Output of a DFT surrogate (not simulated directly):

The (101) surface of MgZrSe3 (Imma) (from the bulk band edges) was studied in ML-HSE06 hybrid DFT, where its IP equals 5.73 eV.
the FrPdIO6(0 0 1) surface (P2, No. 3) (from the bulk band edges) was studied in ML-HSE06 hybrid DFT, where its IP equals 5.40 eV.
Within ML-r2SCAN+U, the (001) surface of CuYF5 (P21/c) (from the bulk band edges) is found to have an IP of 7.97 eV.
the Ag3Rh(PO4)2(1 1 0) surface (C2/m, No. 12) (from the bulk band edges) was studied in ML-r2SCAN meta-GGA, where its IP equals 6.05 eV.
the Ce2Zr3Ge3O16(0 1 1) surface (P212121, No. 19) (from the bulk band edges) was studied in ML-r2SCAN meta-GGA, where its IP equals 7.43 eV.
the CuAu2TaSe4(1 1 0) surface (P-42m, No. 111) (from the bulk band edges) was studied in ML-HSE06 hybrid DFT, where its IP equals 4.99 eV.
Within ML-HSE06 hybrid DFT, the (001) surface of Ba2NiWO6 (P21/c) (from the bulk band edges) is found to have an IP of 4.85 eV.
the TbAsSe(1 0 1) surface (Pnma, No. 62) (from the bulk band edges) was studied in ML-r2SCAN+rVV10 (remark: 4f levels left out), where its IP equals 4.34 eV.
Within ML-r2SCAN meta-GGA, the (310) surface of CdIn2Te4 (Fd-3m) (from the bulk band edges) is found to have an IP of 5.59 eV.
the Ir2Pt3P10(0 1 0) surface (Pc, No. 7) (from the bulk band edges) was studied in ML-r2SCAN meta-GGA, where its IP equals 5.58 eV.
Within ML-HSE06 hybrid DFT, the La3MnVS7(11-20) surface (P63, No. 173) (from the bulk band edges) is found to have an IP of 3.90 eV.
The (02-21) face of barium metaniobate (BaNb2O6) (R3m, No. 160) (from the bulk band edges) was studied in ML-HSE06 hybrid DFT, where its IP equals 7.55 eV.
Within ML-r2SCAN+rVV10, the Nb2GeBi3AuS16(10-10) surface (P3, No. 143) (from the bulk band edges) is found to have an IP of 5.69 eV.
the PdAs2S4(0001) surface (P3, No. 143) (from the bulk band edges) was studied in ML-r2SCAN+rVV10, where its IP equals 5.59 eV.
the Y2IrGaO6(0 0 1) surface (P21/c, No. 14) (from the bulk band edges) was studied in ML-HSE06 hybrid DFT, where its IP equals 4.62 eV.
Within ML-r2SCAN meta-GGA, the RbKCO3(0 1 0) surface (C2/c, No. 15) (from the bulk band edges) is found to have an IP of 3.98 eV.
the Ra6PtRu2O12Cl2(10-14) surface (P-3m1, No. 164) (from the bulk band edges) was studied in ML-r2SCAN meta-GGA, where its IP equals 3.69 eV.
The (10-11) face of lanthanum oxide iodide (LaOI) (R-3m, No. 166) (from the bulk band edges) was studied in ML-r2SCAN meta-GGA, where its IP equals 6.04 eV.
Within ML-HSE06 hybrid DFT, the AgCrZrS4(0 0 1) surface (Cm, No. 8) (from the bulk band edges) is found to have an IP of 5.16 eV.
the Pb2S3(1 0 -1) surface (P21/m, No. 11) (from the bulk band edges) was studied in ML-HSE06 hybrid DFT, where its IP equals 5.34 eV.
the Cs4HfTe2Pt2S10(0 0 1) surface (C2, No. 5) (from the bulk band edges) was studied in ML-HSE06 hybrid DFT, where its IP equals 4.36 eV.
Within ML-HSE06 hybrid DFT, the LiTlS(11-20) surface (R-3m, No. 166) (from the bulk band edges) is found to have an IP of 4.56 eV.
Within ML-HSE06 hybrid DFT, the AsVO5(0 0 1) surface (P212121, No. 19) (from the bulk band edges) is found to have an IP of 10.18 eV.
Within ML-r2SCAN+U, the CuSr4O5(1 0 7) surface (Immm, No. 71) (from the bulk band edges) is found to have an IP of 3.40 eV.